Surrogate-model predictions

[ML-HSE] ordered Hf0.5Zr0.5O2 (Pc, monoclinic), Si_{Zr}–Na_{i} center, an ordered alloy: binding energy ((Si_{Zr}–Na_{i}) (q = +1) formed from Si_{Zr} (q = 0) + Na_{i} (q = +1), energy cost of separating the pair) = 0.78 eV
[ML-predicted HSE] monoclinic hafnia (P21/c, monoclinic), Se_{O}–Sr_{Hf} center: binding energy ((Se_{O}–Sr_{Hf}) (q = +4) formed from Se_{O} (q = +4) + Sr_{Hf} (q = 0), energy cost of separating the pair) = 3.29 eV
[ML-estimated HSE] silicon (Si), Au_{Si}–Ti_{Si} center: binding energy (neutral defects, energy cost of separating the pair) = 0.65 eV
[estimated HSE] IGZO (InGaZnO4) (P2/m, monoclinic), As_{Ga}–W_{In} center, an ordered alloy: binding energy (n-type limit, E_F = E_c, energy cost of separating the pair) = 0.08 eV
[ML-estimated HSE] 3C-SiC (F-43m), S on C's site next to Sn on Si's site: binding energy ((S_{C}–Sn_{Si}) (q = +2) formed from S_{C} (q = +2) + Sn_{Si} (q = 0), energy cost of separating the pair) = -0.2 eV
[estimated HSE] anatase titanium dioxide (I41/amd, tetragonal), Ba_{Ti}–Ge_{Ti} center: binding energy ((Ba_{Ti}–Ge_{Ti}) (q = 0) formed from Ba_{Ti} (q = 0) + Ge_{Ti} (q = 0), energy cost of separating the pair) = 0.47 eV
[ML-estimated HSE] monoclinic zirconium dioxide, F_{i}–Li_{i} center: binding energy (neutral defects, energy cost of separating the pair) = 4.41 eV
[ML-estimated HSE] aluminum nitride (AlN), As_{N}–Si_{Al} center: binding energy ((As_{N}–Si_{Al}) (q = +3) formed from As_{N} (q = +2) + Si_{Al} (q = +1), energy cost of separating the pair) = -0.85 eV